Estimated by a model fitted to DFT

We ran ML-predicted HSE06 on Mn on Si's site next to Zn on Si's site in beta-Si3N4 in P63/m and found that its binding energy (positive if they attract) (Fermi level at mid-gap) is -0.43 eV.

When H in interstitial configuration carrying total charge -1 in quartz-type GeO2 is calculated with ML-predicted HSE06, the migration enthalpy is 0.63 eV.

When Re_int, q = 0 in rock-salt MgO is calculated with surrogate HSE06, the migration barrier is 1.03 eV.

We ran ML-HSE06 on Sc on Mo's site next to Se on S's site in 2H-MoS2 in P63/mmc and found that its defect-pair binding energy for Sc_Mo(-2) + Se_S(0) → Sc_Mo–Se_S(-2) is -0.02 eV.